Approximate values from a learned model.

ML-r2SCAN meta-GGA run on Ca₈Rh₂Sn in C2/m, No. 12 finished: ω_p = 2.2 eV
ML-r2SCAN meta-GGA run on InCu₅Ni₅B₂As in P4/mmm, No. 123 finished: ω_p = 4.3 eV
ML-r2SCAN meta-GGA run on NiPdSn₂ in Pmmn, No. 59 finished: ω_p = 5.9 eV
ML-r2SCAN meta-GGA run on Nd₃FeO in Cmcm, No. 63 finished: ω_p = 1.9 eV
ML-r2SCAN, from the Fermi surface run on Sc9In10Ga5Ag3 in P-62m finished: directionally averaged Drude plasma energy = 2.7 eV
ML-r2SCAN meta-GGA run on VGa₄SiHg₂Ir₆Rh₂ in P4/mmm, No. 123 finished: ω_p = 3.6 eV
ML-r2SCAN meta-GGA run on Cr₂MnPd₈ in C2/m, No. 12 finished: ω_p = 2.7 eV
ML-r2SCAN meta-GGA run on YGa₄ in I4/mmm, No. 139 finished: ω_p = 5.3 eV
ML-r2SCAN meta-GGA run on LaMgNiSn₂ in P4/nmm, No. 129 finished: ω_p = 3.6 eV
ML-r2SCAN meta-GGA run on Mg₆Mn₂Cu₇Pt₅Au in Pmm2, No. 25 finished: ω_p = 4.5 eV
ML-r2SCAN+rVV10 run on Nb₂NiSe₂S₄ in I2₁2₁2₁, No. 24 finished: ω_p = 1.4 eV
ML-r2SCAN meta-GGA run on Sr₂CdZn₄Sn₃ in P4̄m2, No. 115 finished: ω_p = 4.0 eV
ML-r2SCAN meta-GGA run on AgBiZnO₄ in Imma, No. 74 finished: ω_p = 0.4 eV
ML-r2SCAN meta-GGA run on Sc11Zn5Ga4Rh4 in P42/mmc finished: ω_p = 2.2 eV
ML-r2SCAN meta-GGA run on Ba₂Fe₄Ni₂Pt₂Au in P1, No. 1 finished: ω_p = 2.4 eV
ML-r2SCAN+rVV10 run on K₃PaPu₂Se₆ in C2/m, No. 12 finished: ω_p = 0.4 eV
ML-r2SCAN meta-GGA run on LaSc2As3 in Immm finished: ω_p = 1.7 eV
ML-r2SCAN meta-GGA run on Ba2Ti6Zn2Cu3Pd8Pt4 in P-6m2 finished: ω_p = 2.6 eV
ML-r2SCAN meta-GGA run on IrPd3Zn4 in P4/mmm finished: ω_p = 5.6 eV
ML-r2SCAN meta-GGA run on Zr₂MnGe₂ in P4/mbm, No. 127 finished: ω_p = 2.6 eV
ML-r2SCAN meta-GGA run on Sr5Al6 in P-6m2 finished: ω_p = 2.4 eV
ML-r2SCAN meta-GGA run on VNbFe in I4mm finished: ω_p = 4.8 eV
ML-r2SCAN meta-GGA run on HfNi₅Sb in P4/mmm, No. 123 finished: ω_p = 2.6 eV
ML-r2SCAN meta-GGA run on Li6MgAl2 in R-3m finished: ω_p = 5.0 eV